ML-HSE06 + spin-orbit coupling predicts that the interface of Zn$_x$Cd$_{1-x}$Se (x = 0.5) with Al$_{0.5}$Ga$_{0.5}$As$_{0.25}$Sb$_{0.75}$ on InP(001) (remark: this method failed a lab check) has a valence band offset (Zn$_{0.5}$Cd$_{0.5}$Se relative to Al$_{0.5}$Ga$_{0.5}$As$_{0.25}$Sb$_{0.75}$) of -1.36 eV.